formula  space group  system  method  result
Co4CsF12Fr3  R3c, no. 161  at T = 300 K  ML-r2SCAN+U  isotopically pure lattice thermal conductivity 1.19 W/(m K)
CaF2  P1, no. 1  at T = 300 K  ML-r2SCAN+U  isotopically pure lattice thermal conductivity 2.75 W/(m K)
Ag5Al2Ga3Se10  P21, no. 4  -  ML-DFT-r2SCAN  mean lattice thermal conductivity with one isotope of each element at 300 K by the Boltzmann equation in r2SCAN 0.48 W/(m K)
H2MgO6Se2  P21/c, no. 14  -  ML-DFT-r2SCAN  mean lattice thermal conductivity with one isotope of each element at 300 K by the Boltzmann equation in r2SCAN 2.74 W/(m K)
O3ScTl  Cc, no. 9  -  ML-DFT-r2SCAN  mean lattice thermal conductivity with one isotope of each element at 300 K by the Boltzmann equation in r2SCAN 3.4 W/(m K)
AgCrFO3  C2/m, no. 12  at T = 300 K  ML-DFT-r2SCAN  isotopically pure lattice thermal conductivity 0.81 W/(m K)
ordered Cd0.5Zn0.5S2  P21/c, no. 14  -  ML-DFT-r2SCAN  mean lattice thermal conductivity with one isotope of each element at 300 K by the Boltzmann equation in r2SCAN 2.36 W/(m K)
Bi2Se4Sr3Te2  R-3m, no. 166  at T = 300 K  ML-r2SCAN+rVV10  isotopically pure lattice thermal conductivity 2.18 W/(m K)
C2H6N8O3Pb  P21/c, no. 14  at T = 300 K  ML-r2SCAN+U  isotopically pure lattice thermal conductivity 1.00 W/(m K)
O8PdSn3  Cmmm, no. 65  temperature: 300  ML-DFT-r2SCAN  mean lattice thermal conductivity with one isotope of each element at 300 K by the Boltzmann equation in r2SCAN 40 W/(m K)
CsHf2O3N  Imm2  at 300 K  ML-DFT-r2SCAN  isotopically pure lattice thermal conductivity 4.2 W/(m K)
F6Mg2V  P42/mnm, no. 136  at T = 300 K  ML-r2SCAN+U  isotopically pure lattice thermal conductivity 14.2 W/(m K)
O4PdTi  I41md, no. 109  at T = 300 K  ML-DFT-r2SCAN  isotopically pure lattice thermal conductivity 10.9 W/(m K)
Br4Cd3Cl2O6Sn6  P212121, no. 19  at T = 300 K  ML-r2SCAN+rVV10  isotopically pure lattice thermal conductivity 0.56 W/(m K)
BaCa2MoN4  Pmn21, no. 31  temperature: 300  ML-DFT-r2SCAN  mean lattice thermal conductivity with one isotope of each element at 300 K by the Boltzmann equation in r2SCAN 4.3 W/(m K)
RaSrSiS4  P4  at 300 K  ML-r2SCAN+rVV10  isotopically pure lattice thermal conductivity 0.86 W/(m K)